Estimates, from a fitted model

# ML-estimated Debye temperature Θ_D [K]; ML-estimated energy of formation [eV per atom]; ML-estimated thermal conductivity [W/(m K)]; ML-estimated highest phonon frequency ω_max [THz]; ML-estimated linear coefficient of thermal expansion [ppm/°C]
Cr0.95Ru0.05: 597 0.07 21 10.3 8.1
Pd0.76Ir0.24 (No. 225): 309 0.08 70 6.40 10.4
ErRe2: 251 -0.24 13 7.51 7.0
Mo4Pd2Ag8: 264 0.16 22 7.17 12.3
Be0.24Mg2.76Sb1.4925Bi0.4975Te0.01: 211 -0.42 1.3 10.2 19.7
Mn3V4O16: 443 -2.15 4.8 27.9 7.7
HfNbSiVMn: 386 -0.50 6.3 11.8 8.6
CaIr12Os4: 369 -0.09 37 6.87 5.8